compound & theory & remark & hole barrier from the first layer into the second [eV] \\
\hline
In0.375Al0.625P0.9375Sb0.0625/ZnCdSe (25% Zn), pseudomorphic on GaAs(001) & ML-HSE06+SOC & this method failed a lab check & 0.21 \\
In0.0625Al0.125Ga0.8125N/MgZnO (12.5% Mg), pseudomorphic on GaN(0001) & ML-HSE06+SOC & this method failed a lab check & -0.01 \\
ZnTe/Al0.5Ga0.5As0.375Sb0.625, pseudomorphic on AlSb(110) & ML-HSE06+SOC & this method failed a lab check & -0.47 \\
In0.3125Al0.6875As0.1875P0.8125/In0.0625Ga0.9375As0.6875Sb0.3125, pseudomorphic on InP(110) & ML-HSE06+SOC & this method failed a lab check & -0.84 \\
In0.125Al0.875As/GaAs0.9375Sb0.0625 on GaAs(001) & ML-HSE06+SOC & this method failed a lab check & -0.56 \\
Al0.6875Ga0.3125N/In0.3125Al0.5625Ga0.125N on Al0.0625Ga0.9375N(0001) & ML-HSE06+SOC & this method failed a lab check & -0.45 \\
In0.375Al0.125Ga0.5As0.9375P0.0625/InAsP (56.25% P), pseudomorphic on GaAs(001) & ML-HSE06+SOC & this method failed a lab check & 0.03 \\
In0.1875Al0.8125As0.6875P0.3125/Cd0.875Mg0.125S0.3125Se0.6875, pseudomorphic on InP(001) & ML-HSE06+SOC & this method failed a lab check & 0.69 \\
In0.625Al0.1875Ga0.1875As/InAlAs (62.5% In), pseudomorphic on GaSb(001) & ML-HSE06+SOC & this method failed a lab check & 0.09 \\
SiGe (6.25% Ge)/Si, pseudomorphic on Si0.25Ge0.75(110) & ML-HSE06+SOC & this method failed a lab check & 0.03 \\
ZnSeTe (43.75% Te)/InGaAs (75% In), pseudomorphic on GaAs(001) & ML-HSE06+SOC & this method failed a lab check & -0.47 \\
InAlAs (62.5% In)/In0.5625Al0.4375As0.875Sb0.125, pseudomorphic on InAs(001) & ML-HSE06+SOC & this method failed a lab check & -0.08 \\